Estimates, from a fitted model

For each compound: ML-estimated compression modulus [GPa]; ML-estimated heat conductivity [W m⁻¹ K⁻¹]; ML-estimated Debye temperature [K]; ML-estimated volume per atom V₀ [Å³]
zinc iron sulfide (Zn0.93Fe0.07S) is 76 6.7 340 19.72
ZrC0.658N0.282 is 230 39.4 680 12.85
potassium manganese telluride (K3Mn2Te4) is 19 1.31 150 35.4
thallium bismuth oxide (TlBiO3) is 90 1.18 240 15.20
cesium nitride (Cs2N2) is 14 1.25 120 30.8
Sb0.75Bi0.25 is 39 9.1 170 31.7
Mo5GeB1.85P0.15 (I4/mcm) is 270 19.8 480 12.82
CrPSe4 is 29 3.29 210 23.1
Fe(BrO3)2 is 28 2.83 250 14.88
strontium thiogallate (SrGa2S4) is 41 2.10 290 23.6
Mg3In2Si3O12 is 150 4.17 610 10.56
Ba2CaZn2(YO4)2 is 110 1.62 400 14.70
palladium zinc oxide (PdZnO2) is 150 13.1 380 11.50
zirconium vanadium titanium oxide (ZrVTiO) is 160 12.1 420 14.06
niobium cobalt carbide (Nb0.5Co0.5C0.964) is 270 21.0 650 9.85
iron molybdenum sulfide (Fe2Mo3S8) is 79 5.0 350 17.16
CaH2SeO5 (C2/c) is 53 1.88 390 11.49
cesium rubidium tin oxide (Cs0.1Rb1.9Sn2O3) is 25 1.47 220 23.4
CsFe(SiO3)2 is 57 3.13 390 15.24
lithium thallium iodide (LiTl2I3) is 16 0.279 110 35.8